{"compound": "Au2(Se2O5)(SeO3)2", "space_group": "C2/c, No. 15", "system": "O-site N", "method": "ML-DD-RSH-CAM", "remark": "further charges may be stable", "(0/+1) defect level above the top of the valence band [eV]": 1.64}
{"compound": "Ti3O3N2", "space_group": "Cmcm, No. 63", "system": "O-site F", "method": "ML-HSE06", "remark": "further charges may be stable", "(0/+1) defect level above the top of the valence band [eV]": 2.84}
{"compound": "In7GaAs8", "space_group": "F-43m, No. 216", "system": "vacancy on the In sublattice", "method": "ML-HSE06", "remark": "further charges may be stable", "(0/+1) defect level above the top of the valence band [eV]": 0.44}
{"compound": "Cu2CdSiTe4", "space_group": "I-42m, No. 121", "system": "Cu-site Sn", "method": "ML-r²SCAN+rVV10 with HSE06 band edges", "remark": "further charges may be stable", "(0/+1) defect level above the top of the valence band [eV]": 1.09}
{"compound": "LiNbO2 (lithium niobite)", "space_group": "P6_3/mmc, No. 194", "system": "O-site H", "method": "ML-r²SCAN with HSE06 band edges", "remark": "further charges may be stable", "(0/+1) defect level above the top of the valence band [eV]": 0.78}
{"compound": "In2AsS2", "space_group": "C2/m, No. 12", "system": "S-site F", "method": "ML-DD-RSH-CAM", "remark": "further charges may be stable", "(0/+1) defect level above the top of the valence band [eV]": 1.14}
{"compound": "Cd2TeSe", "space_group": "I-42d, No. 122", "system": "vacancy on the Te sublattice", "method": "ML-DD-RSH-CAM", "remark": "further charges may be stable", "(0/+1) defect level above the top of the valence band [eV]": 1.30}
{"compound": "Na2HfTa2Ti2O12", "space_group": "P-1, No. 2", "system": "vacancy on the O sublattice", "method": "ML-HSE06", "remark": "further charges may be stable", "(0/+1) defect level above the top of the valence band [eV]": 4.28}
{"compound": "Na26ScNb7O32", "space_group": "P1, No. 1", "system": "O-site N", "method": "ML-HSE06", "remark": "further charges may be stable", "(0/+1) defect level above the top of the valence band [eV]": 1.26}
{"compound": "Cd3BeSe4", "space_group": "P-43m, No. 215", "system": "Se-site I", "method": "ML-HSE06", "remark": "further charges may be stable", "(0/+1) defect level above the top of the valence band [eV]": 2.09}
{"compound": "Be3InSi2P2N9", "space_group": "Cmme, No. 67", "system": "In self-interstitial", "method": "ML-r²SCAN with HSE06 band edges", "remark": "further charges may be stable", "(0/+1) defect level above the top of the valence band [eV]": 3.67}
{"compound": "GdNb3O9", "space_group": "C2/m, No. 12", "system": "O-site S", "method": "ML-r²SCAN with HSE06 band edges", "remark": "further charges may be stable", "(0/+1) defect level above the top of the valence band [eV]": 1.94}
{"compound": "SrMgP3O2N5", "space_group": "P2_1/c, No. 14", "system": "Mg-site Al", "method": "ML-HSE06", "remark": "further charges may be stable", "(0/+1) defect level above the top of the valence band [eV]": 4.91}
{"compound": "Bi2OSe2", "space_group": "P4/nmm, No. 129", "system": "Se-on-Bi antisite defect", "method": "ML-r²SCAN+rVV10 with HSE06 band edges", "remark": "further charges may be stable", "(0/+1) defect level above the top of the valence band [eV]": 0.55}
{"compound": "GeO2", "space_group": "P3121", "system": "Ga on Ge's site", "method": "ML-HSE06", "remark": "further charges may be stable", "(0/+1) defect level above the top of the valence band [eV]": 0.66}
{"compound": "Ga2O3 (gallium sesquioxide)", "space_group": "C2/m, No. 12", "system": "Ga-site Ag", "method": "ML-PBE0", "remark": "further charges may be stable", "(0/+1) defect level above the top of the valence band [eV]": 1.10}
{"compound": "Ca2HfSiO6", "space_group": "P2_1, No. 4", "system": "vacancy on the Si sublattice", "method": "ML-r²SCAN with HSE06 band edges", "remark": "further charges may be stable", "(0/+1) defect level above the top of the valence band [eV]": 1.41}
{"compound": "Cu2HfTe3", "space_group": "C2/m, No. 12", "system": "Te-site I", "method": "ML-HSE06", "remark": "further charges may be stable", "(0/+1) defect level above the top of the valence band [eV]": 0.44}
{"compound": "Mg2VN3", "space_group": "Cmc21", "system": "Mo on V's site", "method": "ML-r²SCAN with HSE06 band edges", "remark": "further charges may be stable", "(0/+1) defect level above the top of the valence band [eV]": 2.44}
{"compound": "MgCd3O4", "space_group": "P-4m2", "system": "O on Mg's site", "method": "ML-HSE06", "remark": "further charges may be stable", "(0/+1) defect level above the top of the valence band [eV]": 1.11}
{"compound": "BaNiS2", "space_group": "Cmcm, No. 63", "system": "vacancy on the S sublattice", "method": "ML-DD-RSH-CAM", "remark": "further charges may be stable", "(0/+1) defect level above the top of the valence band [eV]": 1.33}
{"compound": "CsSc(CO3)2", "space_group": "C2/c, No. 15", "system": "vacancy on the O sublattice", "method": "ML-r²SCAN with HSE06 band edges", "remark": "further charges may be stable", "(0/+1) defect level above the top of the valence band [eV]": 2.73}
{"compound": "NMo2SbO9", "space_group": "C2/c, No. 15", "system": "vacancy on the O sublattice", "method": "ML-r²SCAN with HSE06 band edges", "remark": "further charges may be stable", "(0/+1) defect level above the top of the valence band [eV]": 2.88}
{"compound": "NaSi", "space_group": "C2/c", "system": "Ga on Si's site", "method": "ML-r²SCAN with HSE06 band edges", "remark": "further charges may be stable", "(0/+1) defect level above the top of the valence band [eV]": 0.30}
{"compound": "Sr(OH)Br (strontium hydroxide bromide)", "space_group": "Pnma, No. 62", "system": "vacancy on the H sublattice", "method": "ML-HSE06", "remark": "further charges may be stable", "(0/+1) defect level above the top of the valence band [eV]": 0.93}
{"compound": "TiP2O7", "space_group": "Cmmm", "system": "interstitial O", "method": "ML-DD-RSH-CAM", "remark": "further charges may be stable", "(0/+1) defect level above the top of the valence band [eV]": 2.98}
{"compound": "Sc4SeS5", "space_group": "C2/m, No. 12", "system": "Se-site I", "method": "ML-r²SCAN with HSE06 band edges", "remark": "further charges may be stable", "(0/+1) defect level above the top of the valence band [eV]": 0.93}
{"compound": "CdSnGeO5", "space_group": "C2/c, No. 15", "system": "Ge-site P", "method": "ML-r²SCAN with HSE06 band edges", "remark": "further charges may be stable", "(0/+1) defect level above the top of the valence band [eV]": 3.32}
{"compound": "YBiO3", "space_group": "R3c, No. 161", "system": "Y-site Hf", "method": "ML-HSE06", "remark": "further charges may be stable", "(0/+1) defect level above the top of the valence band [eV]": 3.49}
{"compound": "AgCuZnSiSe4", "space_group": "I-4", "system": "Li on Zn's site", "method": "ML-HSE06", "remark": "further charges may be stable", "(0/+1) defect level above the top of the valence band [eV]": 0.01}
{"compound": "melilite-type Eu2MgSi2O7", "system": "O-site F", "method": "ML-HSE06", "remark": "further charges may be stable", "(0/+1) defect level above the top of the valence band [eV]": 2.12}
{"compound": "Tl2HgF4", "space_group": "Cmmm", "system": "interstitial Hg", "method": "ML-r²SCAN with HSE06 band edges", "remark": "further charges may be stable", "(0/+1) defect level above the top of the valence band [eV]": 2.07}